Surrogate-model predictions

Fm-3m Ir2P(110) on Pm-3m SrHg(110); ML-estimated r²SCAN+rVV10; separation work 2.83 J/m²
CuAu₃(111) on a MgB₉N(0001) substrate; ML-estimated r²SCAN+rVV10 (remark: this method failed a lab check: work of separation); separation work 2.54 J/m²
Ag(110) on a RbNdS₂(101̄4) substrate; ML-estimated r²SCAN+rVV10 (remark: this method failed a lab check: work of separation); separation work 0.83 J/m²
ScPt(110) on a ZnAl₂S₄(110) substrate; ML-estimated r²SCAN+rVV10 (remark: this method failed a lab check: work of separation); separation work 1.26 J/m²
ZnTiO₃(0001) on a BaMg₂P₂(0001) substrate; ML-estimated r²SCAN+rVV10; separation work 1.64 J/m²
NbAs(103) on a Gd₂O₃(110) substrate; ML-estimated r²SCAN+rVV10 (remark: this method failed a lab check: work of separation); separation work 1.34 J/m²
TaO₂(101) on an YbPd(110) substrate; ML-estimated r²SCAN+rVV10; separation work 2.11 J/m²
MgB₂(0001) on a Co₂FeAl(111) substrate; ML-estimated r²SCAN+rVV10; separation work 4.55 J/m²
BaZnO₂(101̄2) on a SnF₃(100) substrate; ML-estimated r²SCAN+rVV10; separation work 1.53 J/m²
BiFeO₃(112̄0) on a PbTe(110) substrate; ML-estimated r²SCAN+rVV10; separation work 0.7 J/m²
Pnma IrGe(011) on R-3m NaHF2(11-20); ML-estimated r²SCAN+rVV10 (remark: this method failed a lab check: work of separation); separation work 0.63 J/m²
P213 ZrOS(100) on F-43m NbFeSb(100); ML-estimated r²SCAN+rVV10; separation work 2.38 J/m²